Surrogate-model predictions

estimated r2SCAN+rVV10 run on Pmmn Cu3Ge(100) on P42/mnm ZnF2(100) (remark: this method failed a lab check: work of separation) finished: work of separation = 0.6 J/m²
estimated r2SCAN+rVV10 run on film of LaRu2 (111) [Fd-3m] on Nb4O5 (100) [P42/nmc] finished: work of separation = 3.6 J/m²
estimated r2SCAN+rVV10 run on Re (0001) on top of berlinite-structured AlPO4 (10−12) (remark: this method failed a lab check: a work of adhesion's change between two substrates) finished: work of separation = 1 J/m²
estimated r2SCAN+rVV10 run on Pm-3m ThTe(110) on Fddd BaAu2P4(001) (remark: this method failed a lab check: work of separation) finished: work of separation = 2.1 J/m²
estimated r2SCAN+rVV10 run on film of Ca3Ti2O7 (110) [Cmc21] on ZnSe (110) [F-43m] finished: work of separation = 0.6 J/m²
estimated r2SCAN+rVV10 run on I4/mmm TaNi2(110) on R-3m Sr2NI(10-14) (remark: this method failed a lab check: work of separation) finished: work of separation = 1.5 J/m²
estimated r2SCAN+rVV10 run on film of Cu3TaSe4 (110) [P-43m] on SrTa2O6 (001) [Pnma] finished: work of separation = 0.6 J/m²
estimated r2SCAN+rVV10 run on film of HfRu (100) [Pm-3m] on CoAl (110) [Pm-3m] finished: work of separation = 4.4 J/m²
estimated r2SCAN+rVV10 run on K (110) on top of fluorite-structured PbF2 (111) (remark: this method failed a lab check: a work of adhesion's change between two substrates) finished: work of separation = 0.6 J/m²
estimated r2SCAN+rVV10 run on film of ZrGeTe4 (010) [Cmc21] on ZnSe (110) [F-43m] finished: work of separation = 0.3 J/m²
estimated r2SCAN+rVV10 run on Fm-3m Rh2P(111) on P42/mnm RuO2(101) finished: work of separation = 1.8 J/m²
estimated r2SCAN+rVV10 run on film of Ta2Se (001) [P4/nmm] on MoB2 (01-12) [R-3m] finished: work of separation = 1.2 J/m²
estimated r2SCAN+rVV10 run on film of SrSn (111) [Cmcm] on FeSi (110) [P213] (remark: this method failed a lab check: work of separation) finished: work of separation = 1.8 J/m²
estimated r2SCAN+rVV10 run on film of AuZn (110) [Pm-3m] on NbGa3 (001) [I4/mmm] finished: work of separation = 2.6 J/m²
estimated r2SCAN+rVV10 run on Pm-3m LaMg(111) on R-3m B(10-11) (remark: this method failed a lab check: work of separation) finished: work of separation = 3.2 J/m²
estimated r2SCAN+rVV10 run on film of YSi2 (101) [I41/amd] on Sr3As4 (010) [Fdd2] (remark: this method failed a lab check: work of separation) finished: work of separation = 1.2 J/m²
estimated r2SCAN+rVV10 run on film of Cu3Sn (001) [Pmmn] on CaO (100) [Fm-3m] (remark: this method failed a lab check: work of separation) finished: work of separation = 0.7 J/m²
estimated r2SCAN+rVV10 run on film of NbPd3 (101) [I4/mmm] on Co (100) [Fm-3m] finished: work of separation = 4.7 J/m²
estimated r2SCAN+rVV10 run on film of AlGaN2 (010) [Pmc21] [wurtzite (10-10)] on GdAlO3 (110) [Pnma] finished: work of separation = 2.2 J/m²
estimated r2SCAN+rVV10 run on film of Cu3NbSe4 (100) [P-43m] on Pb2ZrTiO6 (110) [I4mm] [perovskite (100)] finished: work of separation = 0.9 J/m²
estimated r2SCAN+rVV10 run on film of SrPd2 (100) [Fd-3m] on Zr3Te (100) [I-4] finished: work of separation = 2.8 J/m²
estimated r2SCAN+rVV10 run on film of LaCu2 (10-11) [P6/mmm] on LaScO3 (001) [Pnma] (remark: this method failed a lab check: work of separation) finished: work of separation = 1.4 J/m²
estimated r2SCAN+rVV10 run on P42/mnm FeGa3(001) on I4/mcm RbN3(001) finished: work of separation = 0.5 J/m²
estimated r2SCAN+rVV10 run on film of YVO4 (100) [I41/amd] on ZnF2 (100) [P42/mnm] finished: work of separation = 0.7 J/m²